Values estimated by a neural network for materials that may not exist:

At the ML-r2SCAN with HSE06 band edges level, Ca-site Tm (Tm_Ca) in Ca3 Ge1 O1 (Pm-3m) (remark: further charges may be stable; 4f levels left out) shows a transition level below conduction band (+1/0) of 0.00 eV.

At the ML-DD-RSH-CAM level, Si on Ga's site in AgGa2PSe2 (I-4m2) (remark: further charges may be stable) shows a transition level below conduction band (+1/0) of 0.04 eV.

According to ML-HSE, Hg-site Ho (Ho_Hg) in Cu2 Hg1 Se4 Si1 (Pmn21) (remark: further charges may be stable; 4f levels left out) has a transition level below conduction band (+1/0) of 0.00 eV.

At the ML-r2SCAN with HSE06 band edges level, Ti on Al's site in ZnAl2GeN4 (I-42m) (remark: further charges may be stable) shows a transition level below conduction band (+1/0) of 0.97 eV.

According to ML-r2SCAN with HSE06 band edges, O-site N (N_O) in Ba1 O6 P2 (P-31m) (remark: further charges may be stable) has a transition level below conduction band (+1/0) of 6.59 eV.

At the ML-HSE level, Si on B's site in MgB7 (Imma) (remark: further charges may be stable) shows a transition level below conduction band (+1/0) of 0.06 eV.

At the ML-HSE level, O-site N (N_O) in B1 Na1 O8 S2 (Cc) (remark: further charges may be stable) shows a transition level below conduction band (+1/0) of 7.08 eV.

At the ML-r2SCAN with HSE06 band edges level, Ge on Li's site in Ba4Li6Tl2SnGe3Se16 (P3121) (remark: further charges may be stable) shows a transition level below conduction band (+1/0) of 0.44 eV.

At the ML-r2SCAN with HSE06 band edges level, In on Hg's site in NaHg3InS5 (P1) (remark: further charges may be stable) shows a transition level below conduction band (+1/0) of 0.00 eV.

At the ML-r2SCAN with HSE06 band edges level, Nb on Zr's site in Zr3N4 (I-43d) (remark: further charges may be stable) shows a transition level below conduction band (+1/0) of 0.00 eV.

At the ML-r2SCAN with HSE06 band edges level, a Mg-on-Li antisite defect (Mg_Li) in Ga1 Li1 Mg3 S5 (P1) (remark: further charges may be stable) shows a transition level below conduction band (+1/0) of 0.27 eV.

According to ML-r2SCAN with HSE06 band edges, Co-site Ni (Ni_Co) in Al2 Co1 Cu2 S5 (Cm) (remark: further charges may be stable) has a transition level below conduction band (+1/0) of 1.90 eV.

According to ML-DD-RSH-CAM, an interstitial H atom (H_i) in Ga1 Nb1 Pt1 (F-43m) (remark: further charges may be stable) has a transition level below conduction band (+1/0) of 0.00 eV.

According to ML-HSE, O-site Cl (Cl_O) in Ca3 O8 V2 (R-3m) (remark: further charges may be stable) has a transition level below conduction band (+1/0) of 1.95 eV.

At the ML-r2SCAN with HSE06 band edges level, S-site F (F_S) in Cu1 S1 Te1 Th1 (P21/c) (remark: further charges may be stable) shows a transition level below conduction band (+1/0) of 0.03 eV.

At the ML-r2SCAN with HSE06 band edges level, an interstitial Li atom (Li_i) in N3 Sc1 W1 (C2/c) (remark: further charges may be stable) shows a transition level below conduction band (+1/0) of 0.23 eV.

At the ML-DD-RSH-CAM level, Mg-site Al (Al_Mg) in As4 Be1 Mg1 Sn2 (I-4) (remark: further charges may be stable) shows a transition level below conduction band (+1/0) of 0.00 eV.

At the ML-r2SCAN+rVV10 with HSE06 band edges level, an interstitial H atom (H_i) in Mg1 Mo1 O6 Te1 (P21212) (remark: further charges may be stable) shows a transition level below conduction band (+1/0) of 1.33 eV.

At the ML-r2SCAN with HSE06 band edges level, O-site F (F_O) in orthorhombic antiperovskite Ca3SiO (Pnma) (remark: further charges may be stable) shows a transition level below conduction band (+1/0) of 0.00 eV.

According to ML-HSE, Cl on Se's site in Sc2TeSe2 (Immm) (remark: further charges may be stable) has a transition level below conduction band (+1/0) of 0.01 eV.

At the ML-HSE level, a Sn-on-Zn antisite defect (Sn_Zn) in As4 Si1 Sn1 Zn2 (I-4) (remark: further charges may be stable) shows a transition level below conduction band (+1/0) of 0.09 eV.

At the ML-HSE level, K-site Ba (Ba_K) in K1 Rb1 S1 (Pnma) (remark: further charges may be stable) shows a transition level below conduction band (+1/0) of 0.06 eV.

According to ML-r2SCAN with HSE06 band edges, interstitial H in Au2(Se2O5)(SeO3)2 (C2/c) (remark: further charges may be stable) has a transition level below conduction band (+1/0) of 1.03 eV.

According to ML-r2SCAN+rVV10 with HSE06 band edges, Se-site Br (Br_Se) in Se3 Zr1 (P21/m) (remark: further charges may be stable) has a transition level below conduction band (+1/0) of 0.04 eV.